# Values estimated by a neural network for materials that may not exist (not first-principles results)

ML-DFT (r2SCAN) run on Ba3Ga2Ge (space group Cmcm) finished: Poisson ratio (ν) = 0.240
ML-DFT (r2SCAN) run on CoPd5Ge (space group P4/mmm) finished: ΔHf (incl. SOC) = -0.24 eV per atom
ML-r²SCAN+rVV10 run on Al3Sc (111) deposited on SnO2-terminated BaSnO3 (001) (remark: this method failed a lab check) finished: contact angle θ = 61 °
ML-DFT (r2SCAN) run on Er2Cu3Si (space group Pmm2) finished: Young's modulus E = 108 GPa